ML-r2SCAN meta-GGA predicts that LaCuAu3B in P6/mmm has an elastic constant (C33) of 188 GPa. ML-r2SCAN meta-GGA gives orthorhombic Ru3Ta2 in Cmcm an interband ε2 (1 eV) of 33.0. ML-r2SCAN meta-GGA gives FeIr5Ga2 in I4/mmm a volume of 13.9 Å³ per atom. ML-r²SCAN+rVV10 predicts that F-43m TmNiSb(110) on P212121 Ag2SiO3(010) has a shortest distance across of 2.02 Å.